{"formula": "K2Ca4USi4O16", "sg": "P-1", "xc": "ML-DFT (r2SCAN)", "mean electron effective mass [m_e]": 48}
{"formula": "Ag3Co3MnO8", "sg": "R-3m", "xc": "ML-r2SCAN+U", "mean electron effective mass [m_e]": 0.91}
{"formula": "Na3PaSn2O6", "sg": "C2/m", "xc": "ML-r2SCAN+rVV10", "mean electron effective mass [m_e]": 9.0}
{"formula": "YGa3O6", "sg": "P42/nmc", "xc": "ML-DFT (r2SCAN)", "mean electron effective mass [m_e]": 0.33}
{"formula": "Ca2V3Cu2AsO14", "sg": "P-1", "xc": "ML-DFT (r2SCAN)", "mean electron effective mass [m_e]": 17.7}
{"formula": "BaCuMgAlSe4", "sg": "C2/c", "xc": "ML-r2SCAN+rVV10", "mean electron effective mass [m_e]": 0.39}
{"formula": "ZnTiSi2O7", "sg": "I4/m", "xc": "ML-r2SCAN+U", "mean electron effective mass [m_e]": 6.3}
{"formula": "Ag2ZnSiTe4", "sg": "P2/c", "case": "carriers: electrons", "xc": "ML-HSE06 with spin-orbit coupling where it matters, over all directions", "mean electron effective mass [m_e]": 0.251}
{"formula": "BaSrCaMgO8", "sg": "P21", "xc": "ML-DFT (r2SCAN)", "mean electron effective mass [m_e]": 1.40}
{"formula": "Li2UCl6", "sg": "P-31c", "xc": "ML-r2SCAN+rVV10", "mean electron effective mass [m_e]": 22.8}
{"formula": "C3H8N2O6Zn", "sg": "P212121", "xc": "ML-r2SCAN+rVV10", "mean electron effective mass [m_e]": 7.6}
{"formula": "Mg3Se2SO9", "sg": "P3m1", "xc": "ML-DFT (r2SCAN)", "mean electron effective mass [m_e]": 1.60}
{"formula": "Ba2CuSbP", "sg": "R3", "xc": "ML-r2SCAN+rVV10", "mean electron effective mass [m_e]": 0.82}
{"formula": "tristrontium aluminate (Sr3Al2O6)", "sg": "P21", "xc": "ML-r2SCAN+rVV10", "mean electron effective mass [m_e]": 0.45}
{"formula": "H17C17N2O3", "sg": "Pmna", "xc": "ML-DFT (r2SCAN)", "mean electron effective mass [m_e]": 7.4}
{"formula": "C15H13AgGe8O3", "sg": "P-1", "xc": "ML-r2SCAN+rVV10", "mean electron effective mass [m_e]": 2.05}
{"formula": "Zn2CrTa2O8", "sg": "P-1", "xc": "ML-r2SCAN+U", "mean electron effective mass [m_e]": 4.2}
{"formula": "MnBa2Se3", "sg": "Pnma", "xc": "ML-r2SCAN+rVV10", "mean electron effective mass [m_e]": 0.61}
{"formula": "Cs2NaLa(BO3)2", "sg": "Pbcm", "xc": "ML-DFT (r2SCAN)", "mean electron effective mass [m_e]": 0.63}
{"formula": "zinc citrate dihydrate (C12H14O16Zn3)", "sg": "P-1", "xc": "ML-r2SCAN+rVV10", "mean electron effective mass [m_e]": 8.9}
{"formula": "Rb2PbNpS4", "sg": "P2/m", "xc": "ML-r2SCAN+rVV10", "mean electron effective mass [m_e]": 8.7}
{"formula": "Rb3V2Co3S6O29", "sg": "P21", "xc": "ML-r2SCAN+U+rVV10", "mean electron effective mass [m_e]": 15.9}
{"formula": "U3O8(OH)2", "sg": "P-1", "xc": "ML-DFT (r2SCAN)", "mean electron effective mass [m_e]": 26.9}
{"formula": "BaSrCdTeO6", "sg": "F-43m", "xc": "ML-DFT (r2SCAN)", "mean electron effective mass [m_e]": 0.275}